Estimates for ideal, clean interfaces

surrogate r2SCAN+rVV10 predicts that P63/mmc Ru(10-11) on I4/mmm WSi2(001) has an ideal work of separation of 5.16 J/m^2.

surrogate r2SCAN+rVV10 gives tellurium (10$\bar{1}$0)/Rb$_2$HgO$_2$ (001) an ideal work of separation of 0.23 J/m^2.

surrogate r2SCAN+rVV10 gives scandium antimonide (100)/osmium monosilicide (100) (remark: this method failed a lab check: work of separation) an ideal work of separation of 2.45 J/m^2.

surrogate r2SCAN+rVV10 gives the nickel (001)/rock salt-type barium oxide (110) interface (remark: this method failed a lab check: a work of adhesion's change between two substrates) an ideal work of separation of 1.44 J/m^2.

surrogate r2SCAN+rVV10 predicts that aluminum (111)/Pt$_3$Si (11$\bar{1}$) has an ideal work of separation of 3.68 J/m^2.

surrogate r2SCAN+rVV10 gives TaIr$_3$ (110)/platinum manganese (110) an ideal work of separation of 4.66 J/m^2.

surrogate r2SCAN+rVV10 gives titanium digermanide (001)/iron palladium (001) an ideal work of separation of 3.91 J/m^2.

surrogate r2SCAN+rVV10 gives the antimony (0001)/TaN-terminated ε-Fe2N-type ditantalum nitride (11$\bar{2}$1) interface (remark: this method has passed no lab check, and failed one on pairs that react) an ideal work of separation of 1.77 J/m^2.

surrogate r2SCAN+rVV10 predicts that LaCu$_2$ (10$\bar{1}$0)/V$_2$B$_3$ (111) has an ideal work of separation of 3.05 J/m^2.

surrogate r2SCAN+rVV10 gives tantalum tetratelluride (100)/tin dioxide (110) (remark: this method failed a lab check: work of separation) an ideal work of separation of 0.61 J/m^2.

surrogate r2SCAN+rVV10 gives ruthenium dioxide (110)/lithium telluride (110) (remark: this method failed a lab check: work of separation) an ideal work of separation of 1.51 J/m^2.

surrogate r2SCAN+rVV10 predicts that Ti$_3$AlN (100)/rhodium (100) has an ideal work of separation of 5.14 J/m^2.